Estimates, from a fitted model

For each compound: ML-estimated thermal conductivity [W/(m K)]; ML-estimated bulk modulus K [GPa]; ML-estimated heat of formation [eV/atom]; ML-estimated average atomic volume [Å³]; ML-estimated melting point [K]
Sr<sub>5</sub>Ga<sub>2</sub>Sb<sub>6</sub> = 1.1 40.0 -0.90 32 1308
Ga2GeS = 4.0 68 -0.43 22 941
RbAg4BiSe4 = 0.22 37.3 -0.38 26 1010
Ni<sub>3</sub>Ag<sub>2</sub>N<sub>3</sub>HO<sub>12</sub> = 1.3 52 -0.62 10.9 756
NbAg<sub>2</sub>BrO<sub>6</sub> = 0.70 48.4 -0.99 14.4 806
Nb<sub>4</sub>GeTe<sub>4</sub> = 1.2 56 -0.53 25 1564
CsTe2Ag3 = 0.24 28.0 -0.47 30 1033
Na<sub>1.92</sub>Ag<sub>0.08</sub>Se = 2.3 26.9 -1.16 26 1193
AgInSeO = 1.1 69 -0.85 18.0 1210
BaSr2As2 = 1.9 31.2 -1.28 35 1653
Eu<sub>4</sub>TiP<sub>4</sub> = 1.9 57 -1.43 25 1824
K<sub>2</sub>DyLuF<sub>8</sub> = 2.5 57 -3.99 15.4 1266
Zr<sub>5</sub>Cd<sub>2</sub>P<sub>2</sub> = 8 114 -0.88 19.7 1894
Cs<sub>0.9</sub>K<sub>0.1</sub>F = 0.62 25.3 -2.87 26 926
ErSc<sub>3</sub>Cu<sub>2</sub>O<sub>8</sub> = 3.9 154 -3.03 11.3 2008
Y<sub>2</sub>P = 11 78 -1.26 24 2119
Tl3AgSe2 = 0.35 28.8 -0.32 27 782
Ta<sub>2</sub>CoS<sub>6</sub> = 7.7 47.2 -0.96 19.0 1487
Rb<sub>9</sub>Sc<sub>3</sub>Ni<sub>2</sub>Br<sub>22</sub> = 0.59 15.9 -1.83 33 907
Sr0.18Cd0.82F2 (Fm-3m) = 1.6 92 -2.75 13.6 1292
GdNiSb = 2.5 91 -0.95 21 1698
Ba<sub>3</sub>Rb<sub>2</sub>Se<sub>4</sub> = 1.1 26.0 -1.97 37 1452
KTb(SO<sub>4</sub>)<sub>2</sub> (C2/c) = 2.2 55 -2.38 13.2 1163
Ag<sub>0.1</sub>Cs<sub>0.9</sub>NdTe<sub>2</sub> = 0.69 25.5 -1.54 40 1446
YBi2Al = 5.7 55 -0.52 30 1151
RbLi5Te3 = 2.0 22.0 -1.20 27 1182
Si<sub>3</sub>P<sub>3</sub>Se = 5.7 52 -0.38 20 1339
orthorhombic perovskite TbGaO<sub>3</sub> = 5.7 189 -3.12 11.2 2071
Eu<sub>5</sub>Ta<sub>2</sub>S<sub>4</sub>Br<sub>9</sub> = 0.79 30.1 -1.96 28 1158
IrBi3 = 2.3 80 -0.13 28 970
Ag<sub>2</sub>BaSnTe<sub>4</sub> = 0.48 27.7 -0.64 33 1045
Ag<sub>5</sub>C<sub>5.76</sub>B<sub>0.24</sub>S<sub>6</sub> = 0.9 25.7 0.19 18.0 744